NiY2O4 (nickel yttrium oxide) [I4_1/a]; ML-HSE; high-frequency dielectric constant 4.14
LaScxY1−xO3 (x = 0.75)/BiScO3 interface, strained to LaSc0.5In0.5O3 (001); an ML model of a dielectric-dependent hybrid+SOC (remark: this method failed a lab check); valence band offset of LaSc0.75Y0.25O3 with respect to BiScO3 -0.84 eV